Surrogate-model predictions for known or invented materials (not first-principles results)

We ran ML-r²SCAN on a (20-1)-oriented surface of niobium oxide phosphate (NbO(PO$_{4}$)) (space group #9) and found that its ionization energy is 8.68 eV.

We ran ML-r²SCAN on Be2 Ga1 Ge1 N5 Si1(101) surface (space group #21) and found that its ionization energy is 5.96 eV.

We ran ML-r²SCAN on Al9 B1 N3 P14 Ta7(1-12) surface (space group #2) and found that its ionization energy is 4.76 eV.

When Cu$_{2}$C$_{6}$N$_{5}$H$_{4}$Br(10-1) surface (space group #2) is calculated with ML-r2SCAN+rVV10, the ionization energy is 4.89 eV.

We ran ML-r2SCAN+rVV10 on Mo8 Ru1 S15(201) surface (space group #8) and found that its ionization energy is 5.27 eV.

We ran ML-r2SCAN+rVV10 on F2 I1 Y1(10-10) surface (space group #166) and found that its ionization energy is 6.37 eV.

We ran ML-r²SCAN on B3 O12 Pa1 Sb2(103) surface (space group #141) and found that its ionization energy is 7.40 eV.

We ran ML-r²SCAN on Ca6 Cl14 Mg1(10-11) surface (space group #148) and found that its ionization energy is 7.50 eV.

We ran ML-r2SCAN+rVV10 on Ga2 Na4 S5(1-10) surface (space group #1) and found that its ionization energy is 4.94 eV.

When the (010) surface of NaGaGe2N4 (space group Pc) is calculated with ML-r²SCAN, the ionization energy is 4.92 eV.

When B1 Fe2 Na1 O5(201) surface (space group #55) is calculated with ML-r2SCAN+U, the ionization energy is 5.29 eV.

We ran ML-r²SCAN on Fe2 N2 Pd1 Pt1 Se18(001) surface (space group #2) and found that its ionization energy is 5.17 eV.